Values estimated by a neural network for materials that may not exist

ZrTe₃(001)/tetragonal MoO₂(101) was studied in ML-r2SCAN+rVV10, where its contact potential equals 1.41 eV. Within ML-r2SCAN, Y6Ga5Hf (Cmmm) is found to have a reflectance (dip in reflectance) of 54.3 %.